Estimates, from a fitted model

compound | ML-estimated melting point [kelvins]
Sm3I11Cl2: 794
CsNi: 672
Re0.8Mo0.2C: 2672
NbAsF10: 312
Na2Sn2Te3: 857
Ho26Pd8Pb9: 1500
RbCaI3: 845
Cu2HgGeO4: 1104